Machine-learning estimates, not calculations

α-quartz SiO2, Ga in place of one Si atom next to an Y atom occupying a Si site
functional: ML-predicted HSE06
remark: shallow levels aren't counted
thermodynamic charge transition level (+1/0) from the valence band: 1.09 eV

cubic InP (F-43m), As on In's site next to interstitial Co
functional: ML-estimated HSE06
remark: shallow levels aren't counted
+3/+2 level, VBM-referenced: 0.02 eV